Estimates, from a fitted model

ML-estimated band gap energy [eV]:
Zn0.2Al0.8Sb0.78Te0.22 | 1.7
cesium molybdenum vanadium oxide (Cs4Mo2V2O13) | 3.0
KPrAs2S6 | 2.3
RbGe0.97Ti0.03N3O7 | 3.4
magnesium beryllium sulfide (MgBe2S3) | 4.7
Ni(SiP)3 | 1.1
Li4EuY3PS10 | 2.3
CoO6TaSr2 | 2.1
Cd2NiP3 | 0.71
rubidium palladium mercury chloride (Rb2PdHgCl6) | 2.1
Pb(WO4)2 | 2.7
Sm2GeMn2O8 | 2.0
Ag3SBr0.32I0.68 | 1.0
B0.8Ga0.2P | 2.1
P21/c Tc0.75Ir0.25O2 | 0.47
Pnma FeSbS3 | 0.8
SnH5CN2Cl3 | 3.4
lutetium calcium sulfide (LuCaS3) | 2.8
ErMoO4Cl | 3.3
P21/c TlSm(MnS3)2 | 1.2
Sn0.9978Sr0.0022S | 1.1
I0.44Si0.56 | 1.8
Rb2Nd2CdSe5 | 2.5
Rb2NbAgS3.88Se0.12 | 2.6